# A fitted model's guesses for possibly hypothetical materials (not first-principles results)

compound	symmetry	theory	DOS at the Fermi level [per eV per atom]
Mo₄Ba₃	P-1	ML-r2SCAN	0.70